Fm-3m VN(100) on P-6c2 BaTiSi3O9(0001) by ML-r2SCAN+rVV10 => d_min (film–substrate) 1.8 Å
TiW (111) [Fd-3m] [bcc (111)] deposited on GaSe (0001) [P-6m2] by ML-r2SCAN+rVV10 => d_min (film–substrate) 2.4 Å
Pm-3m LaPd3(110) on Pnma Sr2Sn(001) by ML-r2SCAN+rVV10 => d_min (film–substrate) 2.6 Å
R-3m B13C2(0001) on P3221 SiO2(01-11), fit 2 by ML-r2SCAN+rVV10 => d_min (film–substrate) 1.4 Å
PdGa (100) [P2₁3] deposited on TiSi (001) [Pnma] by ML-r2SCAN+rVV10 => d_min (film–substrate) 2.3 Å
ZrAl₃ (001) [I4/mmm] deposited on InBiN₂ (100) [Pmc2₁] [wurtzite (11-20)], coincidence cell 2 by ML-r2SCAN+rVV10 => d_min (film–substrate) 1.9 Å
NbN (10-10) [P-6m2] deposited on HfZrO₄ (10-2) [P2₁] [ferroelectric hafnia (210)] by ML-r2SCAN+rVV10 => d_min (film–substrate) 2.0 Å
BaNiO₃ (11-20) [P6₃/mmc] deposited on RbCl (100) [Fm-3m] by ML-r2SCAN+rVV10 => d_min (film–substrate) 2.8 Å
Ga₇Te₁₀ (01-12) [R32] deposited on BaZrO₃ (110) [Pm-3m] by ML-r2SCAN+rVV10 => d_min (film–substrate) 1.8 Å
Pcca BiGaO3(010) on P63/mmc WB2(0001), fit 3 by ML-r2SCAN+rVV10 => d_min (film–substrate) 2.1 Å
PbS (100) [Fm-3m] deposited on Cu₃NbSe₄ (110) [P-43m], coincidence cell 2 by ML-r2SCAN+rVV10 => d_min (film–substrate) 2.2 Å
Fm-3m BaO(100) on R-3c Al2O3(01-12) by ML-r2SCAN+rVV10 => d_min (film–substrate) 1.8 Å
Rh (111) [Fm-3m] deposited on CuInO₂ (11-20) [R-3m], coincidence cell 2 by ML-r2SCAN+rVV10 => d_min (film–substrate) 2.1 Å
R-3m Bi2Se3(0001) on Pmc21 ScAlN2(010) [wurtzite (10-10)] by ML-r2SCAN+rVV10 => d_min (film–substrate) 2.7 Å
MoN (10-10) [P6₃mc] deposited on InI (010) [Cmcm] by ML-r2SCAN+rVV10 => d_min (film–substrate) 2.5 Å
ZrB₂ (10-11) [P6/mmm] deposited on GeTe (110) [Fm-3m] by ML-r2SCAN+rVV10 => d_min (film–substrate) 2.1 Å